Learned estimates of DFT results for possibly hypothetical materials

amorphous Si75Mg19Y6 oxide by ML-r²SCAN+rVV10 (remark: a learned potential made the glass) → formation energy -3.0 eV/atom